Estimates from a network trained on simulations for known or invented materials (not first-principles results).

ML-r2SCAN+U run on LiMgZnCoMn2O8 (space group Cmc21) finished: hole effective mass = 5 m_e